Predictions of a model fitted to DFT for materials that may not exist (not first-principles results).

C4H4SnN6S4 in C2/c | ML-r2SCAN+rVV10 | Debye sound velocity v_D 2.1 km s⁻¹
Y3GeC2 in Immm | ML-r2SCAN+rVV10 | Debye sound velocity v_D 3.8 km s⁻¹
ScLi6Al5 in Immm | ML-DFT (r2SCAN) | Debye sound velocity v_D 4.9 km s⁻¹
C2H5NS in P21/c | ML-DFT (r2SCAN) | Debye sound velocity v_D 2.2 km s⁻¹
Zr2IrGa8 in P4/mmm | ML-DFT (r2SCAN) | Debye sound velocity v_D 2.6 km s⁻¹
LaGd7Lu8S24 in Pnma | ML-DFT (r2SCAN) | Debye sound velocity v_D 2.8 km s⁻¹
CoZr(PO4)2 in P2_1/m | ML-r2SCAN+U | Debye sound velocity v_D 3.6 km s⁻¹
Ba4ZnTi3O12 in Im-3m | ML-DFT (r2SCAN) | Debye sound velocity v_D 3.9 km s⁻¹
HfCoAu2 in P4/mmm | ML-DFT (r2SCAN) | Debye sound velocity v_D 2.1 km s⁻¹
Hf18H18O6Zn in C2 | ML-r2SCAN+rVV10 | Debye sound velocity v_D 2.8 km s⁻¹
ZrSn2IO4 in Pnma | ML-r2SCAN+rVV10 | Debye sound velocity v_D 2.5 km s⁻¹
SrAs2O6 in C2/c | ML-DFT (r2SCAN) | Debye sound velocity v_D 2.9 km s⁻¹
Zr10Ga6Fe3Sn6 in P1 | ML-DFT (r2SCAN) | Debye sound velocity v_D 3.2 km s⁻¹
Au3Rh3Nb8 in Immm | ML-DFT (r2SCAN) | Debye sound velocity v_D 2.6 km s⁻¹
AgPrTe2O8 in Cmmm | ML-DFT (r2SCAN) | Debye sound velocity v_D 2.9 km s⁻¹
La2Ni3As4Ir4Ru2 in P2_1/m | ML-DFT (r2SCAN) | Debye sound velocity v_D 2.8 km s⁻¹